Surrogate-model predictions

4H-carborundum, fluorine-carbon pair (F_{C}–C_{i}) | surrogate hybrid DFT (HSE06) | binding energy (positive if bound) for (F_{C}–C_{i})^{••} formed from F_{C}^{•} + C_{i}^{•} 2.88 eV